Estimated by a model fitted to DFT

With ML-predicted HSE06, we obtain for O on C moving with a neighbouring V_C in charge state +1 in SiC (space group F-43m) (3C) a long-range migration barrier of 4.49 eV.
With ML-r2SCAN, we obtain for arsenic migration by the interstitial mechanism in GeO2 (space group P42/mnm) (rutile, charge +1) an energy barrier for diffusion (excluding formation) of 0.88 eV.
With estimated HSE06, we obtain for Ni on Si moving with a neighbouring V_Si carrying total charge +2 in Si (diamond-cubic) a migration energy of 1.52 eV.
With ML-estimated HSE06, we obtain for Ge in interstitial configuration carrying total charge +2 in SnO2 (rutile) a migration energy of 0.97 eV.
Calculations on N_int with charge +3 in LaAlO3 (space group R-3c) (rhombohedral) with surrogate HSE06 yield a migration barrier of 1.19 eV.
Calculations on As migration by the interstitial mechanism in CaF2 (space group Fm-3m) (fluorite-type, charge -1) with surrogate HSE06 yield an energy barrier for diffusion (excluding formation) of 0.74 eV.
Calculations on substitutional Ba on the B sublattice diffusing with a B vacancy in the -4 charge state in BN (zinc-blende) with estimated r2SCAN yield an energy barrier for diffusion (excluding formation) of 3.85 eV.
Calculations on N substituting Te and migrating via a Te vacancy, q = +2 in CdTe (zinc-blende) with surrogate r2SCAN yield a rate-limiting migration barrier of 1.44 eV.
With estimated HSE06, we obtain for diffusing F interstitials [-1] in TiO2 (space group P42/mnm) (rutile) a migration barrier of 0.57 eV.
Calculations on P(i) in charge state -1 in WS2 (space group P63/mmc) (bulk 2H) with surrogate r2SCAN yield a diffusion barrier of 0.86 eV.
With estimated HSE06, we obtain for S substituting C and migrating via a C vacancy, q = -2 in C (diamond-cubic) a migration barrier of 7.67 eV.
Calculations on interstitially diffusing As carrying total charge +5 in SrTiO3 (tetragonal) with surrogate r2SCAN yield an energy barrier for diffusion (excluding formation) of 2.42 eV.
With surrogate r2SCAN, we obtain for N in interstitial configuration with charge -1 in ZrSiO4 (zircon-type) a migration energy of 1.29 eV.
Calculations on the interstitial Mn atom in the +2 charge state in Al2O3 (space group R-3c) (corundum) with ML-estimated r2SCAN yield a migration barrier of 3.5 eV.
Calculations on the S interstitial [0] in Sc2O3 (bixbyite) with ML-r2SCAN yield a migration barrier of 1.46 eV.
Calculations on the -1 state of F(As) diffusing via V(As) in AlAs (zinc-blende) with estimated HSE06 yield a kinetic barrier to long-range diffusion of 2.55 eV.